According to ML-r²SCAN+rVV10, ZnGaCu3Si2Se8 [P-1] has a Tr(κ_L)/3 of the isotopically pure material at 300 K (BTE, r2SCAN functional) of 3.8 W/m-K.

According to ML-r²SCAN+rVV10, HfCu9Re2Se9I3 [R3m, rhombohedral] (temperature: 300) has a Tr(κ_L)/3 of the isotopically pure material at 300 K (BTE, r2SCAN functional) of 1.07 W/m-K.

At the ML-r2SCAN meta-GGA level, NaLuMg6Se8 [R3m, rhombohedral] shows a Tr(κ_L)/3 of the isotopically pure material at 300 K (BTE, r2SCAN functional) of 8.0 W/m-K.

According to ML-r2SCAN meta-GGA, K7Li3Zr2Sc2F24 [P-1] (at 300 K) has an isotopically pure lattice thermal conductivity of 0.85 W/m-K.

According to ML-r²SCAN+U, ZnFeGe4Mo2O12 [P1] (at 300 K) has an isotopically pure lattice thermal conductivity of 4.2 W/m-K.

According to ML-r2SCAN meta-GGA, PbMoS4 [I41/a, tetragonal] (at 300 K) has an isotopically pure lattice thermal conductivity of 0.84 W/m-K.

According to ML-r2SCAN meta-GGA, sodium cyanate [R3m, rhombohedral] (at 300 K) has an isotopically pure lattice thermal conductivity of 2.63 W/m-K.

According to ML-r²SCAN+rVV10, PbCdSe2 [Cm, monoclinic] (at 300 K) has an isotopically pure lattice thermal conductivity of 0.91 W/m-K.

At the ML-r2SCAN meta-GGA level, CaNiMg30O32 [P21, monoclinic] (at 300 K) shows an isotopically pure lattice thermal conductivity of 24.8 W/m-K.

At the ML-r2SCAN meta-GGA level, Na6NiPd2S4O2 [C2/c, monoclinic] shows a Tr(κ_L)/3 of the isotopically pure material at 300 K (BTE, r2SCAN functional) of 1.93 W/m-K.

According to ML-r²SCAN+rVV10, InTeBr [P63mc] (at 300 K) has an isotopically pure lattice thermal conductivity of 1.73 W/m-K.

At the ML-r2SCAN meta-GGA level, EuSi2O2N2 [P1, triclinic] (at 300 K) shows an isotopically pure lattice thermal conductivity of 5.3 W/m-K.

According to ML-r2SCAN meta-GGA, Rb2Na3Sr5Sb5 [P-1, triclinic] has a Tr(κ_L)/3 of the isotopically pure material at 300 K (BTE, r2SCAN functional) of 0.79 W/m-K.

At the ML-r2SCAN meta-GGA level, Sr2ZnS3 [Pnma, orthorhombic] (at 300 K) shows an isotopically pure lattice thermal conductivity of 2.15 W/m-K.

At the ML-r2SCAN meta-GGA level, Ra2SrY2Cu2PtO10 [C2/m, monoclinic] (at 300 K) shows an isotopically pure lattice thermal conductivity of 3.7 W/m-K.

At the ML-r2SCAN meta-GGA level, Ga3P4 [P1, triclinic] (temperature: 300) shows a Tr(κ_L)/3 of the isotopically pure material at 300 K (BTE, r2SCAN functional) of 20.0 W/m-K.

According to ML-r²SCAN+rVV10, InSiTe3 [P63/mcm, hexagonal] (temperature: 300) has a Tr(κ_L)/3 of the isotopically pure material at 300 K (BTE, r2SCAN functional) of 2.07 W/m-K.

According to ML-r2SCAN meta-GGA, BiTiSbO6 [P312, trigonal] (temperature: 300) has a Tr(κ_L)/3 of the isotopically pure material at 300 K (BTE, r2SCAN functional) of 2.74 W/m-K.

At the ML-r2SCAN meta-GGA level, Li2Mn5Au3O13 [I-42m, tetragonal] (at 300 K) shows an isotopically pure lattice thermal conductivity of 6.4 W/m-K.

At the ML-r²SCAN+rVV10 level, Ba4Fe2Se4I5 [I4/m, tetragonal] (at 300 K) shows an isotopically pure lattice thermal conductivity of 0.65 W/m-K.

At the ML-r²SCAN+U level, Ca2MnS4 [P4122] (at 300 K) shows an isotopically pure lattice thermal conductivity of 3.17 W/m-K.

At the ML-r2SCAN meta-GGA level, AlSb2O6 [Cmmm, orthorhombic] (temperature: 300) shows a Tr(κ_L)/3 of the isotopically pure material at 300 K (BTE, r2SCAN functional) of 13.2 W/m-K.

At the ML-r2SCAN meta-GGA level, gadolinium oxyselenide [P-3m1, trigonal] (at 300 K) shows an isotopically pure lattice thermal conductivity of 14.2 W/m-K.

According to ML-r2SCAN meta-GGA, Sr3ScIrO6 [R-3c, rhombohedral] (at 300 K) has an isotopically pure lattice thermal conductivity of 6.6 W/m-K.

According to ML-r²SCAN+rVV10, Ca2Nd2ScAlSe8 [P63] (temperature: 300) has a Tr(κ_L)/3 of the isotopically pure material at 300 K (BTE, r2SCAN functional) of 0.92 W/m-K.

According to ML-r²SCAN+rVV10, FeCoSeS [P21/m, monoclinic] (at 300 K) has an isotopically pure lattice thermal conductivity of 5.9 W/m-K.

At the ML-r2SCAN meta-GGA level, Sc2GeO5 [P-1, triclinic] (temperature: 300) shows a Tr(κ_L)/3 of the isotopically pure material at 300 K (BTE, r2SCAN functional) of 8.9 W/m-K.

According to ML-r2SCAN meta-GGA, copper(II) tantalate [P321, trigonal] (at 300 K) has an isotopically pure lattice thermal conductivity of 5.6 W/m-K.

According to ML-r²SCAN+U, InV(AsO4)2 [C2/m, monoclinic] (at 300 K) has an isotopically pure lattice thermal conductivity of 9.3 W/m-K.

According to ML-r²SCAN+U, TiMn5FeBi2O14 [P4mm, tetragonal] (at 300 K) has an isotopically pure lattice thermal conductivity of 3.7 W/m-K.

At the ML-r2SCAN meta-GGA level, Ba2SrWO6 [P21/c, monoclinic] (at 300 K) shows an isotopically pure lattice thermal conductivity of 1.27 W/m-K.

According to ML-r2SCAN meta-GGA, Ag2BAlSe4 [I-4, tetragonal] (at 300 K) has an isotopically pure lattice thermal conductivity of 0.69 W/m-K.